Machine-learning estimates, not calculations

Formula; Symmetry; System; Functional; Remark; Result
HfO2; Pca21; Na occupying one Hf site immediately neighbouring the Na_Hf substitutional defect; estimated HSE06; shallow levels aren't counted; (-2/-4) level measured from the valence band maximum 1.96 eV
α-Al2O3; -; nearest-neighbour pair of the Al vacancy and substitutional Fe on the Al site; ML-estimated HSE06; shallow levels aren't counted; transition level for +3/+2 relative to the VBM 0.09 eV